Surrogate-model predictions

Bi(0001)/Hf-terminated aluminium diboride-type HfB2(0001) interface by ML-predicted r2SCAN+rVV10 (remark: this method has passed no lab check, and failed one on pairs that react) => work of separation W_sep 1.7 J m-2
Ti3InN(110) [Pm-3m]/HfGe2(021) [Cmcm] junction by ML-predicted r2SCAN+rVV10 => work of separation W_sep 3.7 J m-2
Fe(111) [Im-3m]/BaTiO3(100) [P4mm] junction by ML-predicted r2SCAN+rVV10 (remark: this method failed a lab check: work of separation) => work of separation W_sep 2.1 J m-2
P41212 SiO2(001) on F-43m BAs(110) by ML-predicted r2SCAN+rVV10 => work of separation W_sep 1.5 J m-2
Re(10-10) [P63/mmc]/CuAu(101) [P4/mmm] junction by ML-predicted r2SCAN+rVV10 => work of separation W_sep 3.8 J m-2
PdTe2(0001) [P-3m1]/BaMg2Sb2(0001) [P-3m1] junction by ML-predicted r2SCAN+rVV10 (remark: this method failed a lab check: work of separation) => work of separation W_sep 0.7 J m-2
C2/m In2Si2O7(110) on Fdd2 PtF4(010) by ML-predicted r2SCAN+rVV10 => work of separation W_sep 0.4 J m-2
PtSb(10-11) [P63/mmc]/IrO2(110) [P42/mnm] junction by ML-predicted r2SCAN+rVV10 => work of separation W_sep 1.9 J m-2
Ti5Te4(110) [I4/m]/Ta(100) [Im-3m] junction by ML-predicted r2SCAN+rVV10 => work of separation W_sep 2 J m-2
CuAu3(111) [Pm-3m]/Mg(0001) [P63/mmc] junction by ML-predicted r2SCAN+rVV10 => work of separation W_sep 2.4 J m-2
Mg2PN3(100) [Cmc21]/GeS(100) [Pnma] junction by ML-predicted r2SCAN+rVV10 => work of separation W_sep 0.9 J m-2
Ho(0001) [P63/mmc]/Cr3Si(100) [Pm-3n] junction by ML-predicted r2SCAN+rVV10 => work of separation W_sep 3.7 J m-2
OsSi(110) [P213]/NaCl(100) [Fm-3m] junction by ML-predicted r2SCAN+rVV10 => work of separation W_sep 0.4 J m-2
BaO(100) [Fm-3m]/NdSF(001) [P4/nmm] junction by ML-predicted r2SCAN+rVV10 => work of separation W_sep 0.7 J m-2
Pm-3m YPt3(110) on Fm-3m LiH(100) by ML-predicted r2SCAN+rVV10 (remark: this method failed a lab check: work of separation) => work of separation W_sep 2.5 J m-2
Li(100) [Im-3m]/NiSi(001) [Pnma] junction by ML-predicted r2SCAN+rVV10 => work of separation W_sep 2.4 J m-2
ZrH2(101) [I4/mmm]/V(100) [Im-3m] junction by ML-predicted r2SCAN+rVV10 => work of separation W_sep 3.3 J m-2
Fm-3m Li3Sb(110) on F-43m Li2AgSb(110) by ML-predicted r2SCAN+rVV10 => work of separation W_sep 1.3 J m-2
PtCoO2(0001) [R-3m]/CoSi2(111) [Fm-3m] junction by ML-predicted r2SCAN+rVV10 => work of separation W_sep 5.6 J m-2
SrSe(100) [Fm-3m]/SiO2(001) [P41212] junction by ML-predicted r2SCAN+rVV10 => work of separation W_sep 1.2 J m-2
TaP(101) [I41md]/Ni3Si(110) [Pm-3m] junction by ML-predicted r2SCAN+rVV10 => work of separation W_sep 4.3 J m-2
Ta(100) [Im-3m]/InGaAs2(001) [P-4m2] [zincblende (100)] junction by ML-predicted r2SCAN+rVV10 (remark: this method failed a lab check: work of separation) => work of separation W_sep 3.1 J m-2
SiO2(101) [P41212]/Ca3VN3(010) [Cmcm] junction by ML-predicted r2SCAN+rVV10 => work of separation W_sep 2.4 J m-2
BiTi8O7(010) [Cmmm]/CaAg(111) [Cmcm] junction by ML-predicted r2SCAN+rVV10 => work of separation W_sep 1.5 J m-2